# Predictions of a model fitted to DFT for known or invented materials (not first-principles results)

CsTlAt$_4$ (#107), neutral vacancy on the Tl sublattice, Tl-rich regime | ML-r2SCAN+rVV10 | E$_{form}$ 1.9 eV
amorphous aluminum strontium silicon oxide (Sr/(Al+Sr+Si) = 0.33, Si/(Al+Sr+Si) = 0.28) | ML-r2SCAN (remark: a learned potential made the glass) | predicted electronic band gap taking tail states into account 4.2 eV
yttrium fluoride (#62) | ML-G0W0 with spin-orbit coupling | predicted band-gap energy 11.3 eV
C$_{15}$H$_{18}$BrNO$_3$ (#4) | ML-r2SCAN+rVV10 | electron band mass 8 m_0